Machine-learning estimates, not calculations

wurtzite aluminum nitride, complex formed by Ga at the Al position and a K interstitial defect
functional: ML-estimated HSE06 hybrid DFT
pair binding energy ((Ga$_\text{Al}$-K$_\text{i}$)$^{1-}$ formed from Ga$_\text{Al}^{0}$ + K$_\text{i}^{1-}$, positive means attraction): 0.73 eV

alpha-Al2O3 [R-3c], Si on Al's site next to Sn on Al's site
functional: surrogate HSE06 hybrid DFT
pair binding energy ((Si$_\text{Al}$-Sn$_\text{Al}$)$^{4-}$ formed from Si$_\text{Al}^{3-}$ + Sn$_\text{Al}^{1-}$, positive means attraction): 0.44 eV

bixbyite In2O3 [Ia-3], Si on In's site next to Te on O's site
functional: surrogate HSE06 hybrid DFT
pair binding energy (neutral defects, positive means attraction): 0.92 eV

wurtzite gallium nitride [P6$_3$mc, No. 186], complex formed by Hf at the Ga position and W at the Ga position
functional: estimated HSE06 hybrid DFT
pair binding energy ((Hf$_\text{Ga}$-W$_\text{Ga}$)$^{0}$ formed from Hf$_\text{Ga}^{1+}$ + W$_\text{Ga}^{0}$ + e⁻, positive means attraction): 0.41 eV

beta-gallium oxide, complex formed by C at the O position and Ta at the Ga position
functional: ML-estimated HSE06 hybrid DFT
pair binding energy ((C$_\text{O}$-Ta$_\text{Ga}$)$^{0}$ formed from C$_\text{O}^{1-}$ + Ta$_\text{Ga}^{1+}$, positive means attraction): 1.79 eV

quartz (silica) [P3$_2$21, No. 154], complex formed by a Be interstitial defect and a Be interstitial defect
functional: estimated HSE06 hybrid DFT
pair binding energy ((Be$_\text{i}$-Be$_\text{i}$)$^{0}$ formed from Be$_\text{i}^{0}$ + Be$_\text{i}^{0}$, positive means attraction): 0.59 eV

h-boron nitride, complex formed by Hf at the B position and a Fe interstitial defect
functional: estimated HSE06 hybrid DFT
pair binding energy (neutral defects, positive means attraction): 1.63 eV

rhombohedral LaAlO3 [R-3c], Lu on La's site next to Sr on La's site
functional: ML-predicted HSE06 hybrid DFT
pair binding energy (Fermi level at the conduction band minimum, positive means attraction): 0 eV

cubic indium phosphide [F-43m, No. 216], complex formed by C at the In position and a Cl interstitial defect
functional: ML-HSE06 hybrid DFT
pair binding energy ((C$_\text{In}$-Cl$_\text{i}$)$^{0}$ formed from C$_\text{In}^{1+}$ + Cl$_\text{i}^{1-}$, positive means attraction): 1.24 eV

monoclinic hafnium oxide, complex formed by Ca at the Hf position and Na at the Hf position
functional: estimated HSE06 hybrid DFT
pair binding energy ((Ca$_\text{Hf}$-Na$_\text{Hf}$)$^{1-}$ formed from Ca$_\text{Hf}^{0}$ + Na$_\text{Hf}^{1-}$, positive means attraction): 1.14 eV

zinc-blende AlAs [F-43m], Cu on Al's site next to Te on As's site
functional: ML-estimated HSE06 hybrid DFT
pair binding energy ((Cu$_\text{Al}$-Te$_\text{As}$)$^{1-}$ formed from Cu$_\text{Al}^{2-}$ + Te$_\text{As}^{1+}$, positive means attraction): 1.08 eV

silicon-I, complex formed by S at a substitutional site and a Cr interstitial defect
functional: ML-estimated HSE06 hybrid DFT
pair binding energy ((S$_\text{Si}$-Cr$_\text{i}$)$^{1+}$ formed from S$_\text{Si}^{0}$ + Cr$_\text{i}^{1+}$, positive means attraction): 1.23 eV